This document contains no calculations or measurements, only machine-learned estimates of what each named method would give. Some random noise has been added.

Here the interface segregation energy (referenced to the dopant inside the semiconductor, negative if the best interface site attracts it) for one Mo atom in an interstitial position where Sn meets SiGe(110) (remark: an idealized interface) is given by ML-r2SCAN as about -0.81 eV.
Evaluating the binding energy (drop in energy from two distant neutral defects to one neutral pair) for a pair of adjacent defects in wurtzite GaN comprising one O atom in place of a host N atom and an interstitial Fe atom with ML-HSE06 gives 0.7 eV.
If ML-r2SCAN+rVV10 is used for the Al3Sc(111)-on-VSi-ended A15-type V3Si(001) interface carrying H at 6.9 atoms per nm² (remark: this method has passed no lab check, and failed one on pairs that react), the resulting work of separation (relaxed separated slabs minus the joined interface, per unit area, with the impurity on its preferred side) is 2.5 J/m2.
Method: ML-HSE06; property: association energy (energy released on pairing, with all species neutral); structure: substitutional vanadium with substitutional Ba on the Si site as its nearest neighbour in silicon; value: 3.20 eV.
When Mg occupying one Cu site paired with Br occupying one O site at nearest-neighbour distance in cuprite Cu2O is treated with ML-HSE06, the pairing energy (isolated neutral defects minus neutral pair, positive if bound) is 1.1 eV.
[ML-HSE06] The defect-defect binding energy for germanium containing substitutional Ga and the Cr_Ge substitutional defect as nearest neighbours (remark: all defects neutral) is -0.1 eV.
Result for the Ni interstitial and substitutional Se on the Ge site side by side in germanium (remark: all defects neutral), ML-HSE06 level, binding energy: 0.3 eV.
